Source of all values: a machine-learned model estimating the named method's output, not calculations or measurements. Some random noise has been added.

Within the ML-r2SCAN approximation, the interface segregation energy for the Nb (bcc)/SiGe(100) heterointerface hosting phosphorus on the Si sublattice (remark: an idealized interface) takes the value about -1.48 eV.
Estimated interfacial segregation energy for tellurium occupying one Si site at the buried interface of SrSi (relaxed from COD 1538529)-covered SiGe(110) (remark: an idealized interface) (ML-r2SCAN): about -2.5 eV.
With the ML-HSE06 functional, the neutral-interstitial binding energy for interstitial cobalt added to a vacancy decorated with one Be on adjacent substitutional sites in Ge works out to 3.2 eV.
The ML-r2SCAN value of the interfacial work of separation for CoAl(110) bonded to TaN(101̄0) (tungsten carbide type) with carbon impurities at 1.2e15 cm⁻² in between (remark: not checked against measurements) is about 0.7 J/m^2.
In ML-HSE06, the binding energy (energy released when two neutral defects form a neutral pair) associated with a complex of substitutional nitrogen on the S site and substitutional copper on the W site at nearest-neighbour separation in ML WS₂ is about 0.5 eV.
For reference, the ML-r2SCAN segregation energy for the Nb_i defect at the ZrSi₂/Ge(111) interface (remark: an idealized interface) is -2.85 eV.
Result for the In(101)/Ta-terminated TaN(0001) (tungsten carbide type) interface with 1.29 ML of nitrogen (remark: not checked against measurements), ML-r2SCAN level, relaxed interfacial work of separation: about 1.5 J/m^2.
For the segregation energy (dopant energy at the best interface site minus that inside the semiconductor) for the Bi/Ge(100) interface with a single oxygen interstitial (remark: an idealized interface), the ML-r2SCAN value is -0.7 eV.
What does ML-r2SCAN give for the bulk-to-interface segregation energy of sodium at an interstitial site at the plane of contact between LaIr₂ and Ge(100) (remark: an idealized interface)? -1.28 eV.
Entry for one sulfur atom in place of a host Ge atom at the GdSi/Ge(100) interface (remark: an idealized interface): ML-r2SCAN segregation energy per atom (most stable interface position minus a position inside the semiconductor) = about -7.21 eV.
Modelling interstitial molybdenum located at the Si(100)/Bi boundary (remark: an idealized interface) with ML-r2SCAN, one finds that the interface segregation energy is about -0.4 eV.
